Estimates, from a fitted model

Columns: ML-estimated average atomic volume [Å³ per atom]; ML-estimated melting point [K]; ML-estimated thermal conductivity κ [W/mK]; ML-estimated bulk modulus [GPa]
neodymium niobium germanide NdNbGe: 22, 1953, 7.0, 90
Li₂CaP₄O₁₂: 11.8, 1099, 1.9, 59
LaC8O6F4: 15.0, 596, 2.8, 16.5
BaCaMnRuO₆: 12.2, 1769, 2.3, 137
CsSrAs₀.₂Sb₀.₈: 42, 1191, 0.60, 19.2
monoclinic cesium titanium vanadium oxide Cs₃TiVO₈ [Cm, monoclinic]: 18.6, 1111, 0.9, 37.3
Na₃MoBrO₄: 17.5, 1035, 1.6, 32.8
La-Ag-Sn compound LaAg₂Sn₂: 24, 1356, 27, 69
EuH₄Na₆N₂S₇: 18.4, 706, 1.4, 22.7
Al-Mo compound Al₇Mo₅: 15.1, 1784, 9, 166
KRbCu₃Se₃O₁₃: 14.5, 946, 1.8, 39.5
Ca3TiH6C6N9F7: 11.7, 647, 1.9, 30.0
cesium cobalt oxide Cs₂CoO₂: 25, 1073, 1.1, 28.9
lutetium indium chloride Lu₃InCl: 25, 1599, 8, 65
YbP4Pt6: 15.8, 1542, 9, 183
barium holmium sulfide BaHo₂S₄: 25, 1994, 1.6, 66